Estimated by a model fitted to DFT

[estimated HSE06] monoclinic HfO2 (P2_1/c), I-Zr pair (I(O)–Zr(Hf)) (remark: shallow levels aren't counted): transition level above valence band (+5/+3) = 0.45 eV